Cu3(VO4)2 (R3) by ML-r²SCAN+U => predicted bandgap energy 1.7 eV